Q: What does ML-DFT-r2SCAN give for orthorhombic CaTeO3 in Pnma, No. 62?
A: The hole effective mass along the c axis is 2.17 mₑ.

Task: estimate the ML-r2SCAN+rVV10 result for orthorhombic CsCaYSe3 in Cmcm, No. 63.
Answer: hole effective mass along the c axis 1.76 mₑ